We used a machine-learned model to estimate what the named method would give for every value below; these are not calculations or measurements. Some random noise has been added.

Note that the ML-estimated HSE06 pair binding strength (energy by which the neutral pair lies below its separate neutral constituents) for a pair of adjacent defects in θ-Al2O3 comprising interstitial N and one S atom in an interstitial position is about 2.9 eV.
The entry for As occupying one S site adjacent to the La-on-Mo substitution in bulk 2H-MoS2 records the ML-estimated HSE06 defect binding energy (pair and separate parts all uncharged, positive means bound) as -0.2 eV.
Evaluating the neutral binding energy (referenced to the two isolated neutral defects, positive if pairing is favoured) for Ge on the Mo sublattice in the first coordination shell of an adsorbed Li atom in monolayer MoSe2 with ML-estimated HSE06 gives 1.7 eV.
Density functional theory with ML-estimated HSE06 puts the pair binding energy (neutral charge states, negative if unbound) for Si occupying one O site and H at a site normally held by O in adjacent positions in the wurtzite ZnO lattice at about 0.37 eV.
Estimated binding energy (neutral pair relative to its separate neutral parts, positive if bound) for α-quartz SiO2 containing Cu at an interstitial site and substitutional B on the Si site as nearest neighbours (ML-estimated HSE06): about 6.4 eV.
The ML-estimated HSE06 value of the complex binding energy (sum of the two neutral formation energies minus that of the neutral pair) for Y2O3 (Ia-3) with an extra Zr atom between lattice sites sitting right next to the Na-on-Y substitution is 8.0 eV.
Our ML-estimated HSE06 estimate of the pairing energy (isolated neutral defects minus neutral pair, positive if bound) for a pair of adjacent defects in bulk 2H-MoS2 comprising O on the S sublattice and the Ta_i defect is 1.04 eV.
System: a defect pair in tetragonal SrTiO3 with a single Mo interstitial next to substitutional F on the O site; functional: ML-estimated HSE06; complex binding energy (sum of the two neutral formation energies minus that of the neutral pair): about 0.0 eV.
In the ML-estimated HSE06 description of the 1NN complex of a single O vacancy with Cu substituting for Al in Al2O3 (C2/m), the association energy (energy released on pairing, with all species neutral) is 5.0 eV.
